Surrogate-model predictions

Formula	Symmetry	System	Functional	Remark	Result
3C-SiC	F-43m	Au on C's site next to In on C's site	ML-predicted HSE	shallow levels aren't counted	(+/2+) thermodynamic transition level above the valence band edge 0.44 eV
α-quartz SiO2	P3221, No. 154	yttrium-on-silicon substitution neighboring interstitial potassium	ML-estimated HSE	shallow levels aren't counted	(2−/0) thermodynamic transition level above the valence band edge 7.31 eV
theta-Al2O3	-	lithium-on-aluminum substitution neighboring a magnesium-on-aluminum substitution	surrogate HSE	shallow levels aren't counted	(3−/2−) thermodynamic transition level above the valence band edge 2.42 eV
HfO2	Pca21, No. 29	indium-on-hafnium substitution neighboring an yttrium-on-hafnium substitution	ML-estimated HSE	shallow levels aren't counted	(0/+) thermodynamic transition level above the valence band edge 0.46 eV
beta-Ga2O3	-	manganese-on-gallium substitution neighboring a phosphorus-on-oxygen substitution	ML-HSE	shallow levels aren't counted	(2+/3+) thermodynamic transition level above the valence band edge 1.92 eV
wurtzite GaN	P63mc, No. 186	sodium-on-gallium substitution neighboring interstitial chlorine	ML-HSE	shallow levels aren't counted	(0/+) thermodynamic transition level above the valence band edge 0.41 eV